PtV4Mg9Th6S14 (C2/m) by ML-DFT (r2SCAN) → electrical resistivity times electron MFP 68 ×10⁻¹⁶ Ω m²
BiAgPd3 (Cm) by ML-DFT (r2SCAN) → visible transmittance T_vis at a film thickness of 10 nm 25.6 %
Cd2SnGeAs4 (I-4) by ML-r2SCAN+rVV10 → elastic constant C44 38.8 GPa
SnAlAgTe4 (I-4), aluminum-on-tin antisite, under the most favorable growth conditions for the defect by ML-r2SCAN+rVV10 with HSE06 band edges (remark: further charges may be stable) → defect formation energy at the valence band maximum (q = -1) 0.70 eV